Y5GeP4 (I4/m), (001) surface | ML-r²SCAN | work function: 4.2 eV